Machine-learning estimates, not calculations

Q: What does surrogate HSE06 give for the nearest-neighbour pair of Li at an interstitial site and the C_O substitutional defect in polar orthorhombic HfO2 [Pca21] (remark: shallow levels aren't counted)?
A: The +1/-1 charge-state transition energy above the VBM is 2.91 eV.